Machine-learning estimates, not calculations

{"formula": "Ni2Si(100)/cubic ZrO2(110) interface", "xc": "surrogate r²SCAN+rVV10", "remark": "this method failed a lab check: work of separation", "work of interfacial separation [J m⁻²]": 1.9}
{"formula": "In(101)/Rh2S3(001) interface", "xc": "surrogate r²SCAN+rVV10", "remark": "this method failed a lab check: work of separation", "work of interfacial separation [J m⁻²]": 1.6}
{"formula": "Cmcm HfSi2(010) on Pnma Cr3C2(001)", "xc": "surrogate r²SCAN+rVV10", "work of interfacial separation [J m⁻²]": 4.2}
{"formula": "ZrPtGe(100)/Ti5Si3(10-10) interface", "xc": "surrogate r²SCAN+rVV10", "work of interfacial separation [J m⁻²]": 3.9}
{"formula": "Li(100)/NaLuS2(10-14) interface", "xc": "surrogate r²SCAN+rVV10", "remark": "this method failed a lab check: work of separation", "work of interfacial separation [J m⁻²]": 0.7}
{"formula": "Ag(100)/CdCN2(01-12) interface", "xc": "surrogate r²SCAN+rVV10", "remark": "this method failed a lab check: work of separation", "work of interfacial separation [J m⁻²]": 0.8}
{"formula": "LiO(10-12)/YNiSb(110) interface", "xc": "surrogate r²SCAN+rVV10", "work of interfacial separation [J m⁻²]": 3.8}
{"formula": "TmMg(100)/MnS(100) interface", "xc": "surrogate r²SCAN+rVV10", "remark": "this method failed a lab check: work of separation", "work of interfacial separation [J m⁻²]": 2}
{"formula": "P63/mmc Co(0001) on Fm-3m K2Te(110)", "xc": "surrogate r²SCAN+rVV10", "remark": "this method failed a lab check: work of separation", "work of interfacial separation [J m⁻²]": 0.9}
{"formula": "Pt3Si(10-1)/ScB2(10-11) interface", "xc": "surrogate r²SCAN+rVV10", "work of interfacial separation [J m⁻²]": 3.5}
{"formula": "Bi(0001)/Gd2BiO2(103) interface", "xc": "surrogate r²SCAN+rVV10", "work of interfacial separation [J m⁻²]": 0.6}
{"formula": "P21/m MoTe2(001) on Fm-3m Au(110)", "xc": "surrogate r²SCAN+rVV10", "work of interfacial separation [J m⁻²]": 1}
{"formula": "P63/mmc Tc(0001) on P63/mmc Zr(10-10)", "xc": "surrogate r²SCAN+rVV10", "work of interfacial separation [J m⁻²]": 4.4}
{"formula": "Mo3B2(110)/Ni3Si(111) interface", "xc": "surrogate r²SCAN+rVV10", "work of interfacial separation [J m⁻²]": 5.3}
{"formula": "Pm-3m TmMg(110) on P63/mmc Ti2AlC(0001)", "xc": "surrogate r²SCAN+rVV10", "work of interfacial separation [J m⁻²]": 3}
{"formula": "Ce(001)/MnP-type NiSi(011)", "xc": "surrogate r²SCAN+rVV10", "remark": "this method has passed no lab check, and failed one on pairs that react", "work of separation (WoS) [J m⁻²]": 3.3}
{"formula": "Cmcm Pd3S(111) on I4/mmm Sm2O2Te(103)", "xc": "surrogate r²SCAN+rVV10", "remark": "this method failed a lab check: work of separation", "work of interfacial separation [J m⁻²]": 1.5}
{"formula": "Ge(110)/MgAl2C2(0001) interface", "xc": "surrogate r²SCAN+rVV10", "work of interfacial separation [J m⁻²]": 1.2}
{"formula": "cubic La(100)/ZrGe(010) interface", "xc": "surrogate r²SCAN+rVV10", "work of interfacial separation [J m⁻²]": 2.3}
{"formula": "β-Co(111)/BaCu2Se2(101) interface", "xc": "surrogate r²SCAN+rVV10", "remark": "this method failed a lab check: work of separation", "work of interfacial separation [J m⁻²]": 1.9}
{"formula": "NdTe(100)/Ba2Bi2O5(100) interface", "xc": "surrogate r²SCAN+rVV10", "remark": "this method failed a lab check: work of separation", "work of interfacial separation [J m⁻²]": 0.9}
{"formula": "ZrSiSe(001)/InGaAs2(001) [zincblende (100)] interface", "xc": "surrogate r²SCAN+rVV10", "remark": "this method failed a lab check: work of separation", "work of interfacial separation [J m⁻²]": 0.4}
{"formula": "MgF2(101)/t-HfO2(100) interface", "xc": "surrogate r²SCAN+rVV10", "work of interfacial separation [J m⁻²]": 1.3}
{"formula": "YCu5(11-21)/PtIn2(110) interface", "xc": "surrogate r²SCAN+rVV10", "work of interfacial separation [J m⁻²]": 2.4}
{"formula": "ThOTe(001)/RbAgO(110) interface", "xc": "surrogate r²SCAN+rVV10", "work of interfacial separation [J m⁻²]": 0.3}
{"formula": "CoAl(110)/C40-type TaSi2(11−21)", "xc": "surrogate r²SCAN+rVV10", "remark": "this method has passed no lab check, and failed one on pairs that react", "work of separation (WoS) [J m⁻²]": 3.6}
{"formula": "CoB(110)/GaAs(110) interface", "xc": "surrogate r²SCAN+rVV10", "remark": "this method failed a lab check: work of separation", "work of interfacial separation [J m⁻²]": 2.5}
{"formula": "Sr2Nb5O9(001)/SrF2(110) interface", "xc": "surrogate r²SCAN+rVV10", "remark": "this method failed a lab check: work of separation", "work of interfacial separation [J m⁻²]": 0.9}
{"formula": "TaNi3(010)/Zr3AlN(010) interface", "xc": "surrogate r²SCAN+rVV10", "work of interfacial separation [J m⁻²]": 5.2}
{"formula": "Bi2GeTe4(0001)/ZrSe3(001) interface", "xc": "surrogate r²SCAN+rVV10", "work of interfacial separation [J m⁻²]": 0.3}
{"formula": "P63/mmc Dy(10-11) on P63/mmc Ti3Al(10-10)", "xc": "surrogate r²SCAN+rVV10", "work of interfacial separation [J m⁻²]": 2.9}
{"formula": "V3Sn(111)/t-ZrO2(101) interface", "xc": "surrogate r²SCAN+rVV10", "remark": "this method failed a lab check: work of separation", "work of interfacial separation [J m⁻²]": 2.2}